| compound | functional | remark | metal gate effective work function [eV] |
|---|---|---|---|
| a-Al2O3 with a crystalline TcAlN2 overlayer | ML-r2SCAN meta-GGA | a learned potential made the glass; this method failed a lab check | 3.66 |
| a-Al2O3 with a crystalline Al3Mo overlayer | ML-r2SCAN meta-GGA | a learned potential made the glass; this method failed a lab check | 3.78 |